crystal  method  interfacial energy [J/m²]
V2C/AlN(0001)  ML-r2SCAN  2.91
ReO3/InAs(100)  ML-r2SCAN  -0.37